Estimates from a network trained on simulations (not calculations):

ML-r²SCAN+rVV10 run on monolayer PbI₂ supported on ZrSiSe finished: work of adhesion W_adh for rigid separation = 0.21 J m-2
ML-r²SCAN+rVV10 with HSE06 band edges run on SrBi₂Ta₂O₉ (100) with a Bi₂Te₂Se (0001) overlayer finished: VBM of Bi₂Te₂Se relative to SrBi₂Ta₂O₉ = 2.63 eV
ML-r²SCAN+rVV10 run on Bi2Se2S (R3m), temperature: 300 finished: average lattice thermal conductivity κL at room temperature without isotope scattering (Boltzmann transport equation, r2SCAN) = 1.97 W/m·K
ML-r²SCAN+rVV10 run on NaRbSiF₆ (#163), (101̄2) surface finished: ionization energy = 8.41 eV
ML-r²SCAN run on TlV₃O₆(SO₃)₂ (#2) finished: hole effective mass = 6.7 m_e
ML-r²SCAN run on ScYNb₄ (#216) finished: B0 = 110 GPa
ML-r²SCAN+U run on BaFeVO₄ (#14) finished: modulus of rigidity (G) = 30.6 GPa
ML-r²SCAN run on TlVPSe5 (C2/m) finished: hole effective mass = 2.12 m_e